Within ML-DFT (r2SCAN), Sc6Ag2MoO (P-4n2) is found to have a mean interband ε2 from 800 to 2500 nm of 31.4.
Within ML-DFT (r2SCAN), La4RhIrAu2 (P2/m) is found to have a mean interband ε2 from 800 to 2500 nm of 25.8.
TiSi2Ge2 (P-3m1) was studied in ML-DFT (r2SCAN), where its mean interband ε2 from 800 to 2500 nm equals 29.1.
Within ML-r2SCAN+rVV10, La6PdAs5 (C2/m) is found to have a mean interband ε2 from 800 to 2500 nm of 9.4.
Within ML-DFT (r2SCAN), NiCoGe (P4/nmm) is found to have a mean interband ε2 from 800 to 2500 nm of 32.1.
Within ML-r2SCAN+rVV10, MnTi2Se6 (C2/m) is found to have a mean interband ε2 from 800 to 2500 nm of 12.4.
PdGe4 (P3_121) was studied in ML-DFT (r2SCAN), where its mean interband ε2 from 800 to 2500 nm equals 59.1.
ScRuPtGa (F-43m) was studied in ML-DFT (r2SCAN), where its mean interband ε2 from 800 to 2500 nm equals 39.0.
Within ML-DFT (r2SCAN), Al2ZnGa9 (P4/mmm) is found to have a mean interband ε2 from 800 to 2500 nm of 92.4.
Within ML-DFT (r2SCAN), Zr2Al (I4/mcm) is found to have a mean interband ε2 from 800 to 2500 nm of 32.7.
CaPdClGe2 (I-4m2) was studied in ML-DFT (r2SCAN), where its mean interband ε2 from 800 to 2500 nm equals 16.8.
Within ML-DFT (r2SCAN), Th2Ti3W (R-3m) is found to have a mean interband ε2 from 800 to 2500 nm of 56.5.
Within ML-r2SCAN+rVV10, BaNa3Te4 (Cmmm) is found to have a mean interband ε2 from 800 to 2500 nm of 1.2.
Within ML-DFT (r2SCAN), WMnPt2 (P4/mmm) is found to have a mean interband ε2 from 800 to 2500 nm of 43.1.
Within ML-DFT (r2SCAN), CaIrZn4 (Pmma) is found to have a mean interband ε2 from 800 to 2500 nm of 43.0.
TaLi2Mo2 (R-3m) was studied in ML-DFT (r2SCAN), where its mean interband ε2 from 800 to 2500 nm equals 31.8.